Rough figures, taken from calculations and perturbed at random.

For the migration barrier (along [0 0 1]) for diffusion of interstitial Zn in Si2N2O (Cmc21, #36, orthorhombic, q = +2), the approximate r2SCAN value is about 0.86 eV.
If approximate HSE06 is used for a pair made of a Cl-on-S substitution and a W-on-Mo substitution (Cl_S–W_Mo) in 2H-MoS2 (P63/mmc, #194), the resulting binding energy (positive if they attract) (between neutral defects) is about -0.31 eV.
Checked the approximate HSE06 metastable transition level above valence band (-1/-2) for C on Si's site next to Hf on Si's site in alpha-quartz SiO2 (P3221) (remark: C_Si–Hf_Si(-2) can rearrange into a lower defect; C_Si–Hf_Si(-2) has rearranged away from the named sites; the host may rearrange around C_Si–Hf_Si(-2); C_Si–Hf_Si can rearrange into a lower defect) and got about 6.78 eV.
The binding energy (positive if they attract) (between neutral defects) that approximate HSE06 assigns to P on Si's site next to interstitial H in diamond cubic Si (Fd-3m) is 1.0 eV.
With approximate HSE06, the metastable transition level below conduction band (0/-1) for a pair made of a N-on-As substitution and an O-on-As substitution (N_As–O_As) in GaAs (remark: the host may rearrange around N_As–O_As(-1)) is about 0.1 eV.
Based on approximate HSE06+SOC, the segregation energy from the bulk for a substitutional aluminum dopant at the a-Ti0.50(Si,Ge)0.50-on-Si0.5Ge0.5 contact (wide sample 7, atomic layer 3, Si site 1, neighbouring atoms: 3 Ge and 1 Si) is estimated at about -0.5 eV.
The approximate HSE06+SOC result for the hole barrier from the first layer into the second of In0.4375Al0.5625As/In0.75Al0.25As0.125P0.875 on InP(110) is about 0.2 eV.
Density functional theory with approximate HSE06 puts the binding energy (positive if they attract) (between neutral defects) for a pair made of a Nb-on-Mo substitution and a P-on-S substitution (Nb_Mo–P_S) in molybdenite (MoS2) (P63/mmc, #194) at 0.3 eV.
This section concerns interfacial Sc occupying Al or Ga lattice sites in the AlN/GaN(0001) heterostructure (2.85 × 10¹⁴ atoms per square centimeter), whose segregation energy (from the interior of GaN) in approximate HSE06 is about -0.17 eV.
The approximate r2SCAN functional places the segregation energy at the deepest site for scandium in hexagonal close-packed cobalt at 850 K at -0.7 eV.
